Output of a DFT surrogate for known or invented materials (not simulated directly):

Calculations on a-Al$_{14.7}$Sc$_{14.7}$B$_{12.6}$O$_{47.5}$N$_{10.4}$ with ML-r2SCAN (remark: a learned potential made the glass) yield a static dielectric constant of 11.